# Approximate values from a learned model for known or invented materials

When SnK3RbO4 (I41/a) is calculated with ML-r²SCAN, the density of states effective mass of holes is 17.3 m_0.
We ran ML-r²SCAN on RuFeKCsF10 (P1) and found that its density of states effective mass of holes is 21.5 m_0.
We ran ML-r²SCAN on HfMg2CN4 (P2/m) and found that its density of states effective mass of holes is 1.40 m_0.
When Ra4OF6 (P63mc) is calculated with ML-r²SCAN, the density of states effective mass of holes is 26.2 m_0.
When CdSrCs2F6 (Fm-3m) is calculated with ML-r²SCAN, the density of states effective mass of holes is 15.6 m_0.
We ran ML-r2SCAN+U on Mo7Zn7O30 (R-3) and found that its density of states effective mass of holes is 14.0 m_0.
When KTh2(PO4)3 (C2/c) is calculated with ML-r²SCAN, the density of states effective mass of holes is 6.4 m_0.
We ran ML-r²SCAN on ordered MgAl0.6InGa0.4O4 (Imma) and found that its density of states effective mass of holes is 6.1 m_0.
When Am2In3Re9Se12Cl16 (C2/m) is calculated with ML-r2SCAN+rVV10, the density of states effective mass of holes is 8.0 m_0.
We ran ML-r2SCAN+rVV10 on Cs3TlPoOs3O10 (P21) and found that its density of states effective mass of holes is 9.4 m_0.
When ScAgGeO3 (P21/m) is calculated with ML-r2SCAN+rVV10, the density of states effective mass of holes is 2.35 m_0.
When MgAgLaF6 (P42nm) is calculated with ML-r²SCAN, the density of states effective mass of holes is 17.1 m_0.